According to ML-DFT (r2SCAN), a-(ZrO₂)₀.₇₅(Ga₂O₃)₀.₁₃₁(B₂O₃)₀.₁₁₉ (remark: a learned potential made the glass) has a static dielectric constant of 17.2.

At the ML-DFT (r2SCAN) level, a-Si₀.₇₃B₀.₁₂Al₀.₁₁Mg₀.₀₄O₁.₆₅₈N₀.₁₂₅ (remark: a learned potential made the glass) shows a static dielectric constant of 4.46.

At the ML-DFT (r2SCAN) level, a-(Ta₂O₅)₀.₄₁₈(TiO₂)₀.₃₅₅(SiO₂)₀.₂₂₇ (remark: a learned potential made the glass) shows a static dielectric constant of 16.7.

At the ML-DFT (r2SCAN) level, a-Ba₂₃Te₂₃Se₅₄ (at.%) (remark: a learned potential made the glass) shows a static dielectric constant of 19.8.

According to ML-DFT (r2SCAN), a-(GeO₂)₀.₈(ZnO)₀.₂ (remark: a learned potential made the glass) has a static dielectric constant of 7.49.

According to ML-DFT (r2SCAN), a-(SiO₂)₀.₅₉₂(B₂O₃)₀.₁₁₇(WO₃)₀.₂₀₁(CaO)₀.₀₈₉ (remark: a learned potential made the glass) has a static dielectric constant of 5.31.

According to ML-DFT (r2SCAN), a-Ge₁₀Si₃As₁₃Se₇₄ (at.%) (remark: a learned potential made the glass) has a static dielectric constant of 8.5.

At the ML-DFT (r2SCAN) level, a-Ga₁₅Ge₁₈Si₃₂Se₃₅ (at.%) (remark: a learned potential made the glass) shows a static dielectric constant of 14.4.

According to ML-DFT (r2SCAN), amorphous Ga57Hf22Ta13La8 oxide (remark: a learned potential made the glass) has a static dielectric constant of 15.0.

At the ML-DFT (r2SCAN) level, a-Al₀.₇₄Si₀.₂₆O₀.₆₅₂N₀.₆₅₂ (remark: a learned potential made the glass) shows a static dielectric constant of 9.1.

According to ML-DFT (r2SCAN), a-Si₄₅As₂₂Se₃₃ (at.%) (remark: a learned potential made the glass) has a static dielectric constant of 9.5.

According to ML-DFT (r2SCAN), a-Ga₂₄Ge₂₂Te₃₄S₂₀ (at.%) (remark: a learned potential made the glass) has a static dielectric constant of 18.1.

According to ML-DFT (r2SCAN), amorphous Ge6Se73S21 (remark: a learned potential made the glass) has a static dielectric constant of 7.04.

According to ML-DFT (r2SCAN), a-(HfO₂)₀.₇₅₈(Ta₂O₅)₀.₀₉₉(SiO₂)₀.₀₉₉(TiO₂)₀.₀₄₄ (remark: a learned potential made the glass) has a static dielectric constant of 17.3.

According to ML-DFT (r2SCAN), a-Zr₀.₈₅Al₀.₁₁Sr₀.₀₄O₁.₇₃₉N₀.₁₁₁ (remark: a learned potential made the glass) has a static dielectric constant of 22.4.

According to ML-DFT (r2SCAN), a-Ga₂O₃–In₂O₃–SnO₂ (41.3 mol% Ga₂O₃, 24 mol% In₂O₃, 34.7 mol% SnO₂) (remark: a learned potential made the glass) has a static dielectric constant of 13.7.